ML-r²SCAN+rVV10 predicts that FrNa₄I₅ (Immm) has a cohesion energy calculated with SO coupling of 2.58 eV/atom.
ML-r2SCAN predicts that Al₄ZrSc₅ (P4/mmm) has a cohesion energy calculated with SO coupling of 4.38 eV/atom.
ML-r2SCAN gives Zn₂AgSr₅ (I4/mcm) a cohesion energy calculated with SO coupling of 2.05 eV/atom.
ML-r2SCAN gives SnGa₂Li₈ (C2/m) a cohesion energy calculated with SO coupling of 2.25 eV/atom.
ML-r2SCAN gives Sn₃Mn₃La₂ (P1) a cohesion energy calculated with SO coupling of 3.83 eV/atom.
ML-r²SCAN+rVV10 gives SnMgAg₂S₄ (I-4) a cohesion energy calculated with SO coupling of 3.61 eV/atom.
ML-r2SCAN gives Ni₁₂Ge₃Sb (P4/mmm) a cohesion energy calculated with SO coupling of 4.47 eV/atom.
ML-r2SCAN predicts that Mo₂Ta₂N₃ (C2/m) has a cohesion energy calculated with SO coupling of 6.68 eV/atom.
ML-r2SCAN predicts that FeHf₂P₂ (P6₃/mmc) has a cohesion energy calculated with SO coupling of 5.78 eV/atom.
ML-r2SCAN predicts that Fe₂Ta₁₄Sr₂Sb₄O₉ (I4/mmm) has a cohesion energy calculated with SO coupling of 6.46 eV/atom.
ML-r²SCAN+rVV10 predicts that IrAc₄Te₃ (I4/mmm) has a cohesion energy calculated with SO coupling of 5.06 eV/atom.
ML-r2SCAN predicts that IrRhMoFe (I-4m2) has a cohesion energy calculated with SO coupling of 5.67 eV/atom.